# Estimates from a network trained on simulations for possibly hypothetical materials (not first-principles results)

ML-r2SCAN+rVV10 predicts that orthorhombic In<sub>3</sub>PS<sub>2</sub> (Immm) has a free-carrier plasma frequency of 5.58 eV. ML-DFT (r2SCAN) predicts that orthorhombic Ga<sub>4</sub>Cu<sub>4</sub>Tm<sub>3</sub> (Immm) has a free-carrier plasma frequency of 4.24 eV.